README: all listed values are machine-learned estimates of what the stated method would give and should not be cited as calculations or measurements. Some random noise has been added.

ML-estimated HSE06 predicts the binding energy (positive = bound) for neutral defects for the Na(i)-Te(O) complex in wurtzite BeO to be about 0.3 eV.
Applied to one C atom in an interstitial position at an interface site in the Pd₅B₂/Si (111) stack (remark: an idealized interface), ML-estimated r2SCAN gives the segregation energy (best interface site versus semiconductor bulk, negative values favour pile-up) as -1.5 eV.
Question: For the PdGe/Si (001) interface with one Al atom in place of a host Si atom (remark: an idealized interface), what is the segregation energy (energy change on moving the dopant from inside the semiconductor to its most stable interface site) in ML-estimated r2SCAN? Answer: -1.39 eV.
The ML-estimated HSE06 value of the incremental binding energy (separate cluster and interstitial minus the combined complex, all neutral) for the vacancy-dopant cluster C3V in germanium after capturing the O_i defect is 1.9 eV.
The ML-estimated r2SCAN functional places the segregation energy (dopant energy at the best interface site minus that inside the semiconductor) for an interstitial Nb atom at the interface between V₃Ge and Si (111) (remark: an idealized interface) at about -3.44 eV.
With ML-estimated r2SCAN, the interfacial segregation energy (energy at the preferred interface site, taking the semiconductor interior as zero) for Bi on Si (111) with Ni at an interstitial site at the interface (remark: an idealized interface) is -0.7 eV.
For a system consisting of a film of TiAl (101) on Ta₂C (01-12) (anti-CdI2 structure) with 6.2e14 Cl atoms per square centimetre at the interface (remark: not checked against measurements), the ML-estimated r2SCAN relaxed separation energy per unit area is 0.55 J m⁻².
As for V_S–Be_Zn in cubic ZnS, the E_bind (energy cost of separating the pair) for neutral defects with ML-estimated HSE06 comes out at 0.8 eV.
